Estimates, from a fitted model

For each compound: ML-estimated bulk modulus B [GPa]; ML-estimated polycrystalline shear modulus [gigapascals]; ML-estimated thermal conductivity [W/mK]; ML-estimated volume per atom V₀ [Å³]
Mg₃Sb₁.₄₉₂₅B₀.₀₁₉₉Bi₀.₄₇₇₆Te₀.₀₁: 42.2, 15, 1.21, 26.3
GeRe₂: 265, 100, 11.3, 14.53
Al₂Cr₃Ga: 133, 80, 6.5, 13.52
Hf₅Al₃: 117, 69, 10.1, 19.85
Ce₂GeO: 82, 39, 1.71, 22.7
La₃Ti₂Ge₂Rh₃O₁₇: 134, 55, 1.93, 12.51
Tb₆I₇: 30.0, 16, 1.03, 33.0
PbC₂I₄O₄: 15.3, 7.8, 1.18, 26.4
CsSe: 13.7, 6.5, 0.69, 43.9
MnSi2: 152, 120, 10.3, 12.21
Tm2Hf3Zr3O15: 171, 90, 1.97, 12.15
BaNa₂S₂: 35.0, 23, 3.20, 26.4
Mg6SiC2: 77, 70, 6.0, 16.34
Sr₄OF₆: 73, 37, 2.70, 16.37
Zn₀.₃₄Fe₀.₆₆S: 63, 28, 3.85, 18.58
Pr₂Co₂Sn: 66, 29, 2.85, 22.5
LiHoSnGe₂: 63, 27, 16.3, 20.6
HgTe₃Se₆Cl₃₇: 10.7, 5.6, 0.57, 28.5
Ni₂Mo₃B₀.₅N₀.₅ (space group P4₁32): 318, 130, 11.2, 12.12
Zr₆MnSiN₄: 195, 110, 9.9, 13.95
MnPdP: 113, 47, 6.2, 14.46
V₃AsO₅: 156, 71, 3.87, 10.85
Ba2MnNi2Ge3: 59, 30, 2.61, 22.1
AlC2: 135, 75, 49.3, 10.69